Machine-learning estimates, not calculations

According to ML-predicted HSE06, Ba on Al's site next to F on O's site in θ-Al2O3 (remark: shallow levels aren't counted) has a (0/-2) level measured from the valence band maximum of 6.24 eV.
At the estimated HSE06 level, Ta on Hf's site next to W on Hf's site in monoclinic HfO2 (remark: shallow levels aren't counted) shows a -2/-3 ionization level above the VBM of 5.52 eV.